Properties predicted by machine learning (not first-principles results):

ML-r2SCAN+rVV10 with HSE06 band edges run on Ir (001) in contact with LiCl (001) finished: electron barrier = 4.24 eV
ML-r2SCAN+rVV10 with HSE06 band edges run on Ag2ZnGeTe4 (I-4), Zn on Ge's site (remark: further charges may be stable) finished: transition level above valence band (0/-1) = 0.10 eV
ML-r2SCAN+U run on cubic Cu3B7O13Br finished: mean electron effective mass = 19.4 m_e
ML-r2SCAN with HSE06 band edges run on AlTaO4 (I41md), W on Ta's site (remark: further charges may be stable) finished: transition level above valence band (+1/0) = 2.76 eV